# A fitted model's guesses for known or invented materials (not calculations)

CaLaZnCdO6 in P2/m, O migration by the vacancy mechanism, path: the easiest
functional: ML-r²SCAN+U on a learned potential's paths
migration barrier: 0.77 eV

yttrium vanadium oxide Y<sub>5</sub>V<sub>2</sub>O<sub>12</sub> in C2/m
functional: ML-r2SCAN
shear modulus: 77 GPa